Surrogate-model predictions

{"formula": "α-quartz SiO2", "case": "Fe on the Si sublattice with Na substituting for Si as its nearest neighbour", "xc": "ML-estimated HSE06", "remark": "shallow levels aren't counted", "thermodynamic charge transition level (0/-1) from the valence band [eV]": 2.02}
{"formula": "monoclinic HfO2", "case": "substitutional Sc on the Hf sublattice next to Ta replacing a Hf atom", "xc": "estimated HSE06", "remark": "shallow levels aren't counted", "+1/0 level, VBM-referenced [eV]": 0.34}
{"formula": "4H-SiC", "case": "nearest-neighbor pair of Sb on the C site and an O atom occupying a Si site", "xc": "ML-predicted HSE06", "remark": "shallow levels aren't counted", "thermodynamic +1/0 level above the valence band [eV]": 2.22}
{"formula": "fluorite CaF2", "case": "C in place of one F atom next to Cu at a Ca site", "xc": "estimated HSE06", "remark": "shallow levels aren't counted", "E(-1/-2) − E_VBM [eV]": 5.99}
{"formula": "crystalline InGaZnO4, with Ga and Zn ordered in rows", "case": "nearest-neighbor pair of O on the Zn site and K in place of one Ga atom", "xc": "ML-predicted HSE06", "remark": "shallow levels aren't counted", "0/-1 charge-state transition energy above the VBM [eV]": 1.72}
{"formula": "bixbyite In2O3", "sg": "Ia-3", "case": "interstitial H next to interstitial Ni", "xc": "estimated HSE06", "remark": "shallow levels aren't counted", "transition level above valence band (+2/+1) [eV]": 1.91}
{"formula": "α-Al2O3", "case": "Co_i defect and the N-on-O substitution on neighbouring sites", "xc": "ML-predicted HSE06", "remark": "shallow levels aren't counted", "+3/+2 charge-state transition energy above the VBM [eV]": 0.49}
{"formula": "wurtzite AlN", "sg": "P63mc", "case": "nearest-neighbour pair of substitutional In on the Al site and S substituting for N", "xc": "surrogate HSE06", "remark": "shallow levels aren't counted", "position of the 0/-1 level above the VBM [eV]": 5.5}
{"formula": "monoclinic ZrO2", "case": "Al on the Zr sublattice immediately neighbouring substitutional C on the Zr site", "xc": "ML-predicted HSE06", "remark": "shallow levels aren't counted", "transition level above valence band (+2/+1) [eV]": 0.63}
{"formula": "hexagonal BN", "case": "vacancy of N next to interstitial Cu", "xc": "surrogate HSE06", "remark": "shallow levels aren't counted", "ε(+1/0) referenced to the valence band edge [eV]": 2.5}
{"formula": "anatase TiO2", "case": "Ta substituting for Ti paired with a F_i interstitial", "xc": "estimated HSE06", "remark": "shallow levels aren't counted", "(+1/0) level measured from the valence band maximum [eV]": 1}
{"formula": "MgO", "sg": "Fm-3m", "case": "Ti_Mg-Y_Mg complex", "xc": "ML-predicted HSE06", "remark": "shallow levels aren't counted", "+3/+2 level relative to the VBM [eV]": 2.63}
{"formula": "HfZrO4", "sg": "Pc", "case": "nearest-neighbour configuration of one Fe atom in place of a host Hf atom and one Ca atom in place of a host Hf atom, an ordered alloy", "xc": "ML-estimated HSE06", "remark": "shallow levels aren't counted", "+1/0 level, VBM-referenced [eV]": 0.65}
{"formula": "beta-Si3N4", "case": "nearest-neighbour configuration of the La_Si substitutional defect and I occupying one N site", "xc": "surrogate HSE06", "remark": "shallow levels aren't counted", "energy of the +2/+1 transition above the valence band top [eV]": 0.42}
{"formula": "silicon", "case": "S on Si's site next to interstitial Na", "xc": "ML-HSE06", "remark": "shallow levels aren't counted", "E(+2/+1) − E_VBM [eV]": 0.09}
{"formula": "bulk 2H-MoS2", "case": "1NN complex of one F atom in place of a host S atom with a single Fe interstitial", "xc": "estimated HSE06", "remark": "shallow levels aren't counted", "transition level for +1/0 relative to the VBM [eV]": 1.08}